According to ML-RPBE, a U12Ni34N11(101) slab (space group #123) has a RPBE adsorption energy of HCOO of -2.21 eV.
According to an ML model of the study of adsorption in HSE06+D4 (starting from r²SCAN's structures), a SnPd2Mg(110) slab (space group #225) has an O adsorption energy (HSE06+D4) of 0.60 eV.
According to ML-RPBE, an In3NiNp2(10-17) slab (space group #166) has a S adsorption energy (RPBE) of -2.13 eV.
According to ML-RPBE, a Pd3CaSe4(211) slab (space group #223) has a RPBE adsorption energy of CO of -0.96 eV.
At the ML model of the study of adsorption in HSE06+D4 (starting from r²SCAN's structures) level, a Co4YSi6(102) slab (space group #121) shows an energy of adsorption of CO from the D4-corrected HSE06 hybrid functional of -2.19 eV.
According to ML-RPBE, the (11-2) surface of SrP3N8 (space group C2/m) has a H adsorption energy (RPBE) of -1.52 eV.
At the ML-RPBE level, a VHf2B5(110) slab (space group #65) shows a N adsorption energy (RPBE) of -1.71 eV.
At the ML-RPBE level, a Zr7CaTe9(101) slab (space group #79) shows a RPBE adsorption energy of CO of -1.88 eV.